Rough figures, taken from calculations and perturbed at random.

Result for O_i-H_i in monoclinic HfO2 (P2_1/c), approximate DFT-HSE06 level, metastable transition level above valence band (0/-1): 1.70 eV.
System: Vac_O-F_O in HfZrO4 (Pc, ordered alloy); functional: approximate DFT-HSE06; metastable transition level above valence band (0/-1): 5.06 eV.
With the approximate DFT-HSE06 functional, the metastable transition level above valence band (+1/0) for Zr_Y-Ge_Y in cubic Y2O3 (Ia-3) works out to 2.3 eV.
The value we adopt for the approximate DFT-HSE06 metastable transition level above valence band (-1/-2) of Ge_Al-C_O in sapphire (Al2O3) is about 7.4 eV.
What does approximate DFT-r2SCAN give for the metastable transition level above valence band (0/-1) of O_i-Ge_Ga in beta-Ga2O3 (C2/m)? 1.7 eV.
Within approximate DFT-r2SCAN, the metastable transition level above valence band (-3/-4) for interstitial O next to interstitial O in beta-Ga2O3 (C2/m) (remark: O_i–O_i(-4) may not be converged) comes to about 2.59 eV.
Estimated metastable transition level above valence band (0/-1) for Zr on La's site next to a vacancy of La in hexagonal La2O3 (P-3m1) (remark: the host may rearrange around Zr_La–v_La(0)) (approximate DFT-r2SCAN): about 0.9 eV.
The approximate DFT-HSE06 number for the metastable transition level above valence band (+1/0) of N_O-Ga_Ge in rutile GeO2 (P4_2/mnm) is 0.99 eV.
Estimated metastable transition level above valence band (0/-1) for N_i-Hf_Al in wurtzite AlN (P6_3mc) (approximate DFT-HSE06): about 5.02 eV.
Approximate DFT-r2SCAN | N_O-Ge_La in hexagonal La2O3 | metastable transition level above valence band (0/-1) | about 3.02 eV
The entry for Lu on Hf's site next to N on O's site in monoclinic HfO2 (P21/c) (remark: the host may rearrange around Lu_Hf–N_O(+1)) records the approximate DFT-HSE06 metastable transition level above valence band (+1/0) as about 2.04 eV.
Within the approximate DFT-r2SCAN approximation, the metastable transition level above valence band (+1/0) for Mg on Hf's site next to a vacancy of O in HfO2 (Pca21) takes the value 0.64 eV.
Q: What is the approximate DFT-HSE06 metastable transition level above valence band (+2/+1) for S_O-C_O in monoclinic Ga2O3? A: 2.13 eV.
Modelling Mg_Si-B_Si in β-Si3N4 with approximate DFT-r2SCAN, one finds that the metastable transition level above valence band (-1/-2) is 1.2 eV.
